Si (110) contacted by Ti<sub>2</sub>AlC by ML-r²SCAN with HSE06 band edges (remark: this method failed a lab check) => Φ<sub>Bn</sub> 0.31 eV
HfW2 on c-BN(001) by ML-r²SCAN with HSE06 band edges (remark: this method failed a lab check) => Φ<sub>Bn</sub> 3.36 eV
Si (111) contacted by ZrCr<sub>2</sub>, with S segregated at the interface by ML-r²SCAN with HSE06 band edges (remark: this method failed a lab check) => Φ<sub>Bn</sub> 0.41 eV
CdZnTe<sub>2</sub> (001) contacted by Ta<sub>3</sub>B<sub>4</sub> by ML-r²SCAN with HSE06 band edges (remark: this method failed a lab check) => Φ<sub>Bn</sub> 0.84 eV
CdS (10-10) contacted by Ti<sub>3</sub>Sb by ML-r²SCAN with HSE06 band edges (remark: this method failed a lab check) => Φ<sub>Bn</sub> 0.04 eV
InGaAs<sub>2</sub> (001) contacted by Zr<sub>2</sub>Ag by ML-r²SCAN with HSE06 band edges (remark: this method failed a lab check) => Φ<sub>Bn</sub> -0.22 eV
InAs (001) contacted by ErAu by ML-r²SCAN with HSE06 band edges (remark: this method failed a lab check; 4f levels left out) => Φ<sub>Bn</sub> -0.66 eV
RhIn on AlGaSb2(001) by ML-r²SCAN with HSE06 band edges (remark: this method failed a lab check) => Φ<sub>Bn</sub> 0.48 eV
Y2In on Ge(001) by ML-r²SCAN with HSE06 band edges (remark: this method failed a lab check) => Φ<sub>Bn</sub> 0.25 eV
β-Ga<sub>2</sub>O<sub>3</sub> (100) contacted by Y<sub>5</sub>Si<sub>3</sub> by ML-r²SCAN with HSE06 band edges (remark: this method failed a lab check) => Φ<sub>Bn</sub> 0.06 eV
VGe2 on Si(110) by ML-r²SCAN with HSE06 band edges (remark: this method failed a lab check) => Φ<sub>Bn</sub> 0.51 eV
ZnO (000-1) contacted by PtSn<sub>2</sub> by ML-r²SCAN with HSE06 band edges (remark: this method failed a lab check) => Φ<sub>Bn</sub> 0.44 eV
GaN (000-1) contacted by Ho by ML-r²SCAN with HSE06 band edges (remark: this method failed a lab check; 4f levels left out) => Φ<sub>Bn</sub> 0.34 eV
GaAs (001) contacted by AuSn by ML-r²SCAN with HSE06 band edges (remark: this method failed a lab check) => Φ<sub>Bn</sub> 0.74 eV
AlAs (001) contacted by Lu<sub>5</sub>Si<sub>3</sub> by ML-r²SCAN with HSE06 band edges (remark: this method failed a lab check) => Φ<sub>Bn</sub> 0.48 eV
ZnO (000-1) contacted by CrP<sub>2</sub> by ML-r²SCAN with HSE06 band edges (remark: this method failed a lab check) => Φ<sub>Bn</sub> 0.30 eV
In<sub>2</sub>AsP (110) contacted by Zn by ML-r²SCAN with HSE06 band edges (remark: this method failed a lab check) => Φ<sub>Bn</sub> -0.01 eV
c-BN (001) contacted by PtSn<sub>2</sub> by ML-r²SCAN with HSE06 band edges (remark: this method failed a lab check) => Φ<sub>Bn</sub> 3.17 eV
Nb5Sb4 on SiGe(001) by ML-r²SCAN with HSE06 band edges (remark: this method failed a lab check) => Φ<sub>Bn</sub> 0.64 eV
c-BN (001) contacted by Ta<sub>3</sub>B<sub>4</sub> by ML-r²SCAN with HSE06 band edges (remark: this method failed a lab check) => Φ<sub>Bn</sub> 2.93 eV
Ni3Ge on InAs(110) by ML-r²SCAN with HSE06 band edges (remark: this method failed a lab check) => Φ<sub>Bn</sub> -0.45 eV
4H-SiC (000-1) contacted by ScAg by ML-r²SCAN with HSE06 band edges (remark: this method failed a lab check) => Φ<sub>Bn</sub> 1.41 eV
ScSi on GaN(000-1) by ML-r²SCAN with HSE06 band edges (remark: this method failed a lab check) => Φ<sub>Bn</sub> 0.72 eV
β-Ga<sub>2</sub>O<sub>3</sub> (100) contacted by AuPb<sub>2</sub> by ML-r²SCAN with HSE06 band edges (remark: this method failed a lab check) => Φ<sub>Bn</sub> 0.35 eV
AlP (110) contacted by LaPt<sub>2</sub> by ML-r²SCAN with HSE06 band edges (remark: this method failed a lab check) => Φ<sub>Bn</sub> 0.75 eV
HfB2 on H-terminated diamond(001) by ML-r²SCAN with HSE06 band edges (remark: this method failed a lab check) => Φ<sub>Bn</sub> 4.87 eV
AlGaAs<sub>2</sub> (001) contacted by SrSi by ML-r²SCAN with HSE06 band edges (remark: this method failed a lab check) => Φ<sub>Bn</sub> 0.72 eV
6H-SiC (0001) contacted by ZrBi by ML-r²SCAN with HSE06 band edges (remark: this method failed a lab check) => Φ<sub>Bn</sub> 0.92 eV
InGaP<sub>2</sub> (001) contacted by NiZn by ML-r²SCAN with HSE06 band edges (remark: this method failed a lab check) => Φ<sub>Bn</sub> 0.79 eV
AlSb (001) contacted by TiCu<sub>2</sub>Al by ML-r²SCAN with HSE06 band edges (remark: this method failed a lab check) => Φ<sub>Bn</sub> 0.84 eV
NiAs2 on AlGaSb2(110) by ML-r²SCAN with HSE06 band edges (remark: this method failed a lab check) => Φ<sub>Bn</sub> 0.51 eV
O-terminated diamond (110) contacted by YIr by ML-r²SCAN with HSE06 band edges (remark: this method failed a lab check) => Φ<sub>Bn</sub> 3.87 eV